Properties predicted by machine learning.

ML-r2SCAN meta-GGA run on SmPO4 (P-3m1) (remark: 4f levels left out) finished: estimated smallest direct gap including spin–orbit coupling (SOC) = 5.95 eV